Compound & Symmetry & Case & Functional & Formation energy of a close antisite pair [eV] \\
\hline
hafnium oxyphosphate & C2/m, No. 12 & O–Hf exchange defect, charge: 0 & ML-r2SCAN & 11.37 \\
Ca₃Sn₄ & Cmcm, No. 63 & Sn–Ca exchange defect, charge: 0 & ML-r2SCAN & 1.92 \\
Ga₂Si₄O₁₁ & P1̄, No. 2 & Ga–Si exchange defect, charge: 0 & ML-r2SCAN+rVV10 & 0.82 \\
Tm₆Ge₄O₁₇ & P2/c, No. 13 & Ge–Tm exchange defect, charge: 0 & ML-r2SCAN & 2.96 \\
Hg3Pb & Cmcm & Hg and Pb on each other's sites, charge: 0 & ML-r2SCAN & 0.18 \\
nickel monotelluride & P6₃/mmc, No. 194 & Ni–Te exchange defect, charge: 0 & ML-r2SCAN & 4.16 \\
La₂Mg₂Al₁₇GaCu₅ & P3̄m1, No. 164 & Ga–Mg exchange defect, charge: 0 & ML-r2SCAN & 0.70 \\
Pb₂CdTeO₆ & C2/c, No. 15 & Cd–Pb exchange defect, charge: 0 & ML-r2SCAN & 0.87 \\
Y₆Cu₇Zn₁₆ & Fm3̄m, No. 225 & Cu–Zn exchange defect, charge: 0 & ML-r2SCAN & 0.04 \\
ScS₂ & Pnma, No. 62 & Sc–S exchange defect, charge: 0 & ML-r2SCAN & 4.58 \\
Rb₃MnCr₄Sb₂O₁₄ & P1̄, No. 2 & Cr–Mn exchange defect, charge: 0 & ML-r2SCAN & 0.45 \\
YRuSi & P-62m & Ru and Si on each other's sites, charge: 0 & ML-r2SCAN & 2.76 \\